Learned estimates of DFT results for possibly hypothetical materials (not calculations).

[ML-r²SCAN on a learned potential's paths] SrO [Fm-3m], O migration by the vacancy mechanism, charge: -2, path: the easiest: migration barrier = 1.65 eV
[ML-r2SCAN meta-GGA] Al2Sr5As6 [#55]: static dielectric constant = 15.0
[ML-r2SCAN meta-GGA] Zn11Ir2 [#217], Ir and Zn on each other's sites, charge: 0: energy to exchange two nearby atoms = 0.17 eV
[ML-r²SCAN with HSE06 band edges] BaSi4O9 [#188], point defect F_O, in the growth that favours it most (remark: further charges may be stable): formation energy with Fermi level in mid gap = 0.77 eV
[ML-RPBE] (110)-oriented Cu2Y3N3 surface [#123]: adsorption energy of CO by RPBE = -1.44 eV
[ML-r2SCAN meta-GGA] Cs2K2Y5Al3Se [P4/mmm]: bulk modulus = 17.9 GPa
[ML-r2SCAN meta-GGA] BeSiAs2 [#122]: static dielectric constant = 10.5
[ML-r²SCAN and r²SCAN+rVV10] YLuBa3S6 [#167]: static dielectric constant = 13.7
[ML-r2SCAN meta-GGA] Al5Hf2Ge [#115]: shear modulus = 95 GPa
[ML-HSE06 hybrid DFT] SrCa8Sb6 [R-3]: predicted band gap = 1.58 eV
[ML-r²SCAN+rVV10 with HSE06 band edges] P6_3/mmc V2AlC(0001) deposited on I-42m Cu2CdGeTe4(001) (remark: this method failed a lab check): electron barrier = 0.36 eV
[ML-HSEsol] Ba2AsBr [#166]: electronic permittivity = 5.21